Rough figures, taken from calculations and perturbed at random

- wurtzite aluminum nitride [No. 186], vacancy-Y pair (V(Al)–Y(Al)): approximate HSE06 hybrid DFT (remark: Y_Al–v_Al can rearrange into a lower defect; v_Al can rearrange into a lower defect) association energy (positive if bound) for neutral defects 0.72 eV
- hafnium oxide [No. 29], N-C pair (N(O)–C(O)): approximate HSE06 hybrid DFT association energy (positive if bound) for C(O)⁰ + N(O)¹⁻ -> (C(O)-N(O))¹⁻ 1.31 eV
- α-quartz germanium dioxide [No. 152], Hf-F pair (Hf(Ge)–F(O)): approximate HSE06 hybrid DFT association energy (positive if bound) for neutral defects 0.27 eV
- alpha-gallium nitride, Be-As pair (Be(Ga)–As(N)): approximate HSE06 hybrid DFT (remark: As_N–Be_Ga(+4) can rearrange into a lower defect; As_N–Be_Ga(+4) has rearranged away from the named sites; As_N–Be_Ga(+4) may not be converged; As_N–Be_Ga can rearrange into a lower defect) association energy (positive if bound) for As(N)¹⁺ + Be(Ga)⁰ + 3 h⁺ -> (As(N)-Be(Ga))⁴⁺ 2.63 eV